At the ML-r2SCAN with HSE06 band edges level, a vanadium-on-yttrium antisite in PdV₃Y₃Ba₂O₁₆ (Pm) (at the allowed chemical potentials that minimize its formation energy) (remark: further charges may be stable) shows a formation energy for E_F in the middle of the band gap of 1.7 eV.

According to ML-r2SCAN with HSE06 band edges, interstitial Se in Er2SiO4Se (R3m) (in the growth that favours it most) (remark: further charges may be stable) has a formation energy for E_F in the middle of the band gap of 4.2 eV.

According to ML-r2SCAN with HSE06 band edges, arsenic replacing sulfur (As_S) in ZnMgSeS (R3m) (at the allowed chemical potentials that minimize its formation energy) (remark: further charges may be stable) has a formation energy for E_F in the middle of the band gap of 0.8 eV.

According to ML-r2SCAN with HSE06 band edges, Si on Al's site in Al2GeO5 (Pnnm) (in the growth that favours it most) (remark: further charges may be stable) has a formation energy for E_F in the middle of the band gap of 0.1 eV.

At the ML model of the study of a defect (r2SCAN, against HSE06's band edges) level, magnesium at an interstitial site (Mgᵢ) in GdNaGe₃₈Te₈Se₃₂ (P1) (remark: further charges may be stable) shows a defect formation energy (DFE) with E_F at the center of the band gap, under defect-favoring growth conditions of 1.9 eV.

At the ML-r2SCAN with HSE06 band edges level, an oxygen-site vacancy (V_O) in MoNbAlO₇ (P4₁) (at the allowed chemical potentials that minimize its formation energy) (remark: further charges may be stable) shows a formation energy for E_F in the middle of the band gap of -0.2 eV.

According to ML-r2SCAN with HSE06 band edges, an oxygen-site vacancy (V_O) in Ta₂O₅ (I4/mmm) (at the allowed chemical potentials that minimize its formation energy) (remark: further charges may be stable) has a formation energy for E_F in the middle of the band gap of -1.3 eV.

At the ML-r2SCAN+rVV10 with HSE06 band edges level, carbon replacing antimony (C_Sb) in MgFrSb (P6₃/mmc) (at the allowed chemical potentials that minimize its formation energy) (remark: further charges may be stable) shows a formation energy for E_F in the middle of the band gap of 3.3 eV.